According to ML-RPBE, the (112) Ti3Be2In surface in P4/mmm, no. 123 has an OH adsorption energy (RPBE) of -2.0 eV.